These calculated values have been blurred a little, so none is exact.

Approximate r²SCAN metastable acceptor ionization energy (0/-) for Al on the Si site complexed with F on the O site in disilicon dinitride oxide (Cmc2_1): about 5.4 eV.
Note on Hf2Te(001) [C2/m] deposited on Ba2NF(01-12) [R-3m] (remark: this method failed a lab check: a barrier's change between two metals on one substrate): Ec − EF at the interface with approximate r2SCAN+rVV10 with HSE06 band edges is 1.5 eV.
Q: What is the approximate r²SCAN metastable charge-state transition level (3+/2+) referenced to the VBM for N on the O site complexed with an O vacancy in hafnium oxide (Pca2_1) (remark: a level of N_O–v_O may be missing)? A: about 0.97 eV.
As for a Cu2SiSe3(010) [Cc]/RbF(100) [Fm-3m] heterostructure, the Ec(Cu2SiSe3) - Ec(RbF) with approximate r2SCAN+rVV10 with HSE06 band edges comes out at -4.7 eV.
Property: ΔΦBn; system: a-Ti0.50Si0.50/Si interface model 14 with P_Si in plane 5 (site 4, 4 Si in the first shell); approximate r2SCAN (VASP, unrelaxed, k points: 4) value: about -0.5 eV.
The approximate HSE value of the pairing energy (positive if bound) for neutral pair from neutral constituents for Al on the Zn site complexed with Na on the Zn site in sphalerite (zinc sulfide) is 3.79 eV.
